# Estimates from a network trained on simulations for known or invented materials (not calculations)

Calculations on Na6In3TcAs3O17 (P1) with ML-r2SCANh yield a static dielectric constant of 9.7. With ML-r2SCAN, we obtain for Na2RhH5 (Pm) a static dielectric constant of 7.6.